Estimates, from a fitted model

This thesis concerns K₆GeSO₈, which has an ML-estimated fundamental band gap of 5.1 electron volts.